Machine-learning estimates, not calculations

Formula, Method, Remark, Work of separation [J m⁻²]
cubic K2PdCl6(110) on a rhombohedral AgInO2(01-12) substrate, ML-r²SCAN+rVV10, -, 0.4
orthorhombic PdSi(111) on an orthorhombic Ga(111) substrate, ML-r²SCAN+rVV10, -, 2.1
orthorhombic WP2(010) on an orthorhombic Te2SO7(010) substrate, ML-r²SCAN+rVV10, this method failed a lab check: work of separation, 0.2
cubic YbHg(110) on a cubic Fe(110) substrate, ML-r²SCAN+rVV10, -, 2.6
Pnma BaI2(001) on Immm CsS(010), ML-r²SCAN+rVV10, -, 0.5
cubic NaCl(100) on a cubic GeTe(100) substrate, ML-r²SCAN+rVV10, -, 0.2
orthorhombic TaNi3(010) on a rhombohedral RbErS2(10-14) substrate, ML-r²SCAN+rVV10, this method failed a lab check: work of separation, 1.9
hexagonal Tl(10-11) on an orthorhombic PtGe2(101) substrate, ML-r²SCAN+rVV10, -, 1.3
cubic Ti3AlN(110) on an orthorhombic InS(100) substrate, ML-r²SCAN+rVV10, this method failed a lab check: work of separation, 3.1
cubic BaO(100) on a cubic ZnSe(100) substrate, ML-r²SCAN+rVV10, -, 1.1
cubic AlSb(110) on a tetragonal MgH2(110) substrate, ML-r²SCAN+rVV10, -, 0.9
I4/mcm W5Si3(100) on Fm-3m PbS(100), ML-r²SCAN+rVV10, this method failed a lab check: work of separation, 1.5
hexagonal Nb4AlC3(0001) on an orthorhombic HfGeTe4(010) substrate, ML-r²SCAN+rVV10, this method failed a lab check: work of separation, 2.1
cubic V(100) on a cubic NbRuSb(100) substrate, ML-r²SCAN+rVV10, this method failed a lab check: work of separation, 3.4
monoclinic LaNbO4(010) on an orthorhombic P(010) substrate, ML-r²SCAN+rVV10, -, 0.3
film of Cu(001) on Ti-ended Ti2GaC(0001), ML-r²SCAN+rVV10, "this method has passed no lab check, and failed one on pairs that react", 4.4
cubic LaPb3(100) on a cubic ZrC(100) substrate, ML-r²SCAN+rVV10, -, 2.1
Fm-3m LaTe(100) on P6/mmm LaZn5(0001), ML-r²SCAN+rVV10, -, 1.5
P63/mmc NiSb(10-10) on P-3m1 Nd2O2S(0001), ML-r²SCAN+rVV10, this method failed a lab check: work of separation, 0.5
monoclinic Nb2Se3(10-1) on a cubic Rb2SnCl6(110) substrate, ML-r²SCAN+rVV10, this method failed a lab check: work of separation, 0.4
Pnma NiSi(001) on Pm-3m YZn(100), ML-r²SCAN+rVV10, -, 3.8
Pm-3m RuAl(111) on P21/m Ir4Si5(100), ML-r²SCAN+rVV10, -, 4.7
cubic ZrW2(110) on a tetragonal MoO2(100) substrate, ML-r²SCAN+rVV10, -, 3.5
film of Pb(111) on SrF2(111), ML-r²SCAN+rVV10, this method failed a lab check: a work of adhesion's change between two substrates, 0.2
cubic Co(100) on a tetragonal BiOBr(001) substrate, ML-r²SCAN+rVV10, this method failed a lab check: work of separation, 0.5
cubic LaPb3(110) on a tetragonal NbP(001) substrate, ML-r²SCAN+rVV10, -, 2.6
cubic HfW2(111) on a TaN(11-20) (P-62m) substrate, ML-r²SCAN+rVV10, -, 4.6
rhombohedral CdCl2(0001) on a cubic NaF(100) substrate, ML-r²SCAN+rVV10, -, 0.2
hexagonal Be(10-10) on a rhombohedral PdCoO2(01-15) substrate, ML-r²SCAN+rVV10, -, 4.3
film of Ag(111) on HfSi2(101), ML-r²SCAN+rVV10, "this method has passed no lab check, and failed one on pairs that react", 2
P-3m1 Ta2C(0001) on P-6m2 WC(10-11), ML-r²SCAN+rVV10, -, 5.7
tetragonal CdSnP2(110) on a tetragonal Cu2HgSiTe4(110) substrate, ML-r²SCAN+rVV10, -, 0.9